Machine-learning estimates, not calculations

| formula | method | remark | ideal work of separation [J/m^2] |
|---|---|---|---|
| cubic SrMg (110)/B2 YbIn (110) | estimated r2SCAN+rVV10 | - | 1.35 |
| cubic BaMoO3 (100)/orthorhombic In4Se3 (100) | estimated r2SCAN+rVV10 | this method failed a lab check: work of separation | 1.13 |
| Fm-3m Au(110) on P63/mmc LaSeF(10-10) | estimated r2SCAN+rVV10 | this method failed a lab check: work of separation | 0.58 |
| P63/mmc Ti2AlN(0001) on Fm-3m Pt(100) | estimated r2SCAN+rVV10 | - | 6.58 |
| body-centered cubic V (110)/rhombohedral MoB2 (10-14) | estimated r2SCAN+rVV10 | - | 5.17 |
| cubic TaN (100)/orthorhombic WP2 (021) | estimated r2SCAN+rVV10 | - | 2.58 |
| rutile-structured SnO2 (101) with a Nb (110) overlayer | estimated r2SCAN+rVV10 | this method failed a lab check: a work of adhesion's change between two substrates | 4.03 |
| hexagonal SrAg5 (0001)/trigonal TiTe2 (0001) | estimated r2SCAN+rVV10 | - | 1.11 |
| Fm-3m HfB12(110) on Pm-3m CsBr(110) | estimated r2SCAN+rVV10 | this method failed a lab check: work of separation | 0.82 |
| cubic Ar (100)/trigonal Hf2N2S (01-11) | estimated r2SCAN+rVV10 | - | 0.17 |
| monoclinic NbSb2 (10-1)/monoclinic NbSe3 (001) | estimated r2SCAN+rVV10 | - | 0.49 |
| Fm-3m Pt(100) on Cmcm CaAg(001) | estimated r2SCAN+rVV10 | - | 3.72 |
| trigonal Sc2C (0001)/monoclinic TaAs2 (20-1) | estimated r2SCAN+rVV10 | - | 3.37 |
| L12 TmIn3 (111)/orthorhombic CaBr2 (010) | estimated r2SCAN+rVV10 | this method failed a lab check: work of separation | 0.42 |
| B-terminated aluminium diboride-structured ScB2 (11−21) with a Pt3Sn (111) overlayer | estimated r2SCAN+rVV10 | this method has passed no lab check, and failed one on pairs that react | 3.8 |
| hexagonal Re (10-10)/trigonal Ge2As2Te5 (0001) | estimated r2SCAN+rVV10 | this method failed a lab check: work of separation | 1.81 |
| orthorhombic perovskite-structured LaInO3 (001) with a TiAl (101) overlayer | estimated r2SCAN+rVV10 | this method failed a lab check: a work of adhesion's change between two substrates | 3.04 |
| orthorhombic PtGe2 (110)/hexagonal Ru (10-10) | estimated r2SCAN+rVV10 | - | 3.36 |
| P4/nmm ThOTe(001) on C2/c V2Se9(110) | estimated r2SCAN+rVV10 | - | 0.2 |
| C40-structured VSi2 (11−21) with an Ir (111) overlayer | estimated r2SCAN+rVV10 | this method has passed no lab check, and failed one on pairs that react | 4.86 |
| lithium niobate-structured LiTaO3 (11−20) with a K (110) overlayer | estimated r2SCAN+rVV10 | this method failed a lab check: a work of adhesion's change between two substrates | 0.91 |
| cubic CsF (100)/cubic C (110) | estimated r2SCAN+rVV10 | - | 0.31 |
| cubic BaNbO3 (100)/monoclinic TiO (20-1) | estimated r2SCAN+rVV10 | - | 3.42 |
| orthorhombic YGe (010)/hexagonal Ru (0001) | estimated r2SCAN+rVV10 | - | 3.52 |
| cubic ZrC (100)/monoclinic MgWO4 (010) | estimated r2SCAN+rVV10 | this method failed a lab check: work of separation | 1.36 |
| ζ-Fe2N-type V2C (010)/CrSi2-type TaGe2 (0001) | estimated r2SCAN+rVV10 | - | 4.18 |
| Sc(0001) on WSi2(001) (molybdenum disilicide structure) | estimated r2SCAN+rVV10 | this method has passed no lab check, and failed one on pairs that react | 3.97 |
| tetragonal Ti5Si4 (101)/cubic LuPd (100) | estimated r2SCAN+rVV10 | - | 3.28 |
| tetragonal MoO2 (001)/orthorhombic CaAg (010) | estimated r2SCAN+rVV10 | - | 1.97 |
| F-43m CuBr(100) on P-42m AgIn5Se8(001) | estimated r2SCAN+rVV10 | - | 0.49 |
| P-3m1 HfS2(0001) on Fdd2 Ag2O3(010) | estimated r2SCAN+rVV10 | - | 1.03 |
| cubic CsAu (110)/tetragonal BaZrN2 (001) | estimated r2SCAN+rVV10 | - | 0.54 |